K4PdP2S8 (space group P-1, #2) / ML-r²SCAN+rVV10 / shear modulus: 9.2 GPa
Sb2SSe2 (space group P21212) / ML-r²SCAN+D4 / shear modulus: 11.6 GPa
TaVSi4Mo2W2 (space group Cmmm, #65) / ML-DFT-r2SCAN / shear modulus: 140 GPa
K4(O2)Cl2 (space group I4/mmm, #139) / ML-r²SCAN+rVV10 / shear modulus: 12.0 GPa
NiFeInO4 (space group R3m, #160) / ML-r²SCAN+U+rVV10 / shear modulus: 62 GPa
AuPO4 (space group C2/c, #15) / ML-DFT-r2SCAN / shear modulus: 22.7 GPa
HfScGaNi2GeN2 (space group Cm, #8) / ML-DFT-r2SCAN / shear modulus: 83 GPa
Na3Sn4S8 (space group C2/m, #12) / ML-r²SCAN+rVV10 / shear modulus: 23.8 GPa
RhTi4Te10 (space group C2/m, #12) / ML-r²SCAN+rVV10 / shear modulus: 17.3 GPa
Ba4Ru3Zn (space group P4/mmm, #123) / ML-DFT-r2SCAN / shear modulus: 14.3 GPa
Sr15La6Si7Ge17 (space group Immm, #71) / ML-DFT-PBEsol / shear modulus: 34.9 GPa
CuAl2SbO6 (space group Pnnm, #58) / ML-DFT-r2SCAN / shear modulus: 75 GPa